compound; functional; remark; n-type Schottky barrier height [eV]
CuZn(110)/1L GeSe; ML-r2SCAN+rVV10 with HSE06 band edges; this method failed a lab check; 1.0